Estimates for ideal, clean interfaces

According to estimated r2SCAN+rVV10, I4/m Ba2CaWO6(101) on Pnma LaYO3(110) has a separation work of 2.08 J m-2.
According to estimated r2SCAN+rVV10, WN(10-10) with a TaSi2(0001) overlayer has a separation work of 2.46 J m-2.
At the estimated r2SCAN+rVV10 level, Si(100) with a Ta2Ni(211) overlayer (remark: this method failed a lab check: work of separation) shows a separation work of 4 J m-2.
At the estimated r2SCAN+rVV10 level, I41/amd BaCu2O2(001) on I-4 ZnIn2Se4(100) shows a separation work of 0.79 J m-2.
According to estimated r2SCAN+rVV10, P-3m1 NiTe2(0001) on P6/mmm CoSn(10-10) has a separation work of 1.48 J m-2.
At the estimated r2SCAN+rVV10 level, LuMg(100) with a Li(110) overlayer shows a separation work of 1.48 J m-2.
At the estimated r2SCAN+rVV10 level, P-421m BaSe3(101) on P312 SrGeTeO6(11-22) shows a separation work of 1.03 J m-2.
At the estimated r2SCAN+rVV10 level, cubic TaN(100) with a Pt2Ge(10-11) overlayer shows a separation work of 2.54 J m-2.
At the estimated r2SCAN+rVV10 level, Ni2Ge(100) with a Nb5Te4(110) overlayer shows a separation work of 1.69 J m-2.
According to estimated r2SCAN+rVV10, TiC(001) covered by Ag(111) (remark: this method has passed no lab check, and failed one on pairs that react) has an ideal work of separation (W_sep) of 1.64 J m-2.
At the estimated r2SCAN+rVV10 level, LaTe(100) with a Rh(110) overlayer shows a separation work of 2.9 J m-2.
At the estimated r2SCAN+rVV10 level, MgS(100) with a Rh2O3(100) overlayer shows a separation work of 2.56 J m-2.
According to estimated r2SCAN+rVV10, RbTmO2(0001) with a GaAs(100) overlayer has a separation work of 0.4 J m-2.
At the estimated r2SCAN+rVV10 level, Mg2NF(101) with a V(110) overlayer (remark: this method failed a lab check: work of separation) shows a separation work of 1.71 J m-2.
At the estimated r2SCAN+rVV10 level, P-6m2 TaN(10-11) on Fm-3m TiN(100) shows a separation work of 2.79 J m-2.
According to estimated r2SCAN+rVV10, RhSi(111) with a ZrTe(11-20) overlayer has a separation work of 2.67 J m-2.
At the estimated r2SCAN+rVV10 level, Mo2N(100) covered by Pt(111) (remark: this method has passed no lab check, and failed one on pairs that react) shows an ideal work of separation (W_sep) of 4.01 J m-2.
According to estimated r2SCAN+rVV10, Pd3B(001) with a Sr2Ru3O10(10-1) overlayer has a separation work of 2.33 J m-2.
According to estimated r2SCAN+rVV10, Ce(111) on Ta-ended TaN(0001) (ε-TaN structure) (remark: this method has passed no lab check, and failed one on pairs that react) has an ideal work of separation (W_sep) of 3.99 J m-2.
According to estimated r2SCAN+rVV10, P63/mmc C(0001) on R-3m Bi2Se3(0001) (remark: this method failed a lab check: work of separation) has a separation work of 0.29 J m-2.
According to estimated r2SCAN+rVV10, MoSe2(0001) with a SnNb2O6(100) overlayer has a separation work of 0.24 J m-2.
At the estimated r2SCAN+rVV10 level, Th(100) with a W2B(211) overlayer shows a separation work of 3.71 J m-2.
At the estimated r2SCAN+rVV10 level, In2Ge2O7(110) with a tetragonal YSi2(103) overlayer (remark: this method failed a lab check: work of separation) shows a separation work of 1.38 J m-2.
According to estimated r2SCAN+rVV10, PtSn2(111) with an Er(0001) overlayer has a separation work of 2.62 J m-2.
According to estimated r2SCAN+rVV10, P63/mmc VP(10-10) on Fm-3m ErAs(100) has a separation work of 1.22 J m-2.
According to estimated r2SCAN+rVV10, Pm-3m NbIr3(111) on Fm-3m Mg2Sn(111) (remark: this method failed a lab check: work of separation) has a separation work of 2.43 J m-2.
At the estimated r2SCAN+rVV10 level, Pm-3m VTc(110) on C2/c BiO2(111) (remark: this method failed a lab check: work of separation) shows a separation work of 6.26 J m-2.
According to estimated r2SCAN+rVV10, SrHfO3(001) with a Ba2CaWO6(112) overlayer has a separation work of 3 J m-2.
At the estimated r2SCAN+rVV10 level, Zr3Al3C5(0001) with a W2C(101) overlayer shows a separation work of 3.51 J m-2.
At the estimated r2SCAN+rVV10 level, NbAs2(20-1) with a RuO2(101) overlayer shows a separation work of 1.87 J m-2.
At the estimated r2SCAN+rVV10 level, Pm-3m SrTiO3(110) on I-4 ZnIn2Se4(100) shows a separation work of 0.27 J m-2.
According to estimated r2SCAN+rVV10, cubic ZnS(100) with a NbAs(001) overlayer (remark: this method failed a lab check: work of separation) has a separation work of 2.41 J m-2.